Task: estimate the ML-r2SCAN+rVV10 with HSE06 band edges result for F-43m SiC(110) covered by Im-3m K(110) (remark: this method failed a lab check).
Answer: n-SBH 0.53 eV

Q: What does an ML model of a learned potential give for amorphous SiYON (31.3 at.% Si, 6.4 at.% Y, 42.3 at.% O and 19.9 at.% N)?
A: The ρ_mass is 3.06 g/cm^3.

Task: estimate the ML-r2SCAN on a learned potential's paths result for Rh migration by the vacancy mechanism in WRh3 (P-6m2) (path: the easiest).
Answer: diffusion energy barrier 1.70 eV

Task: estimate the ML-r2SCAN meta-GGA result for Al3Cd5Ga5B2S20 (Fm-3m).
Answer: compression modulus 74 GPa

Task: estimate the ML-r2SCAN+rVV10 result for La2Bi (#124).
Answer: elastic shear modulus 27.0 GPa

Q: What does ML-r2SCAN meta-GGA give for Eu2As2BrClO4 (#4)?
A: The predicted electronic band gap is 0.46 eV.

Q: What does an ML model of a learned potential give for amorphous Se-As (13 at.% As, balance Se)?
A: The ρ_mass is 4.12 g/cm^3.

Q: What does ML-r2SCAN+rVV10 give for AgPd2AuF8 (#2)?
A: The mh* is 4.2 m₀.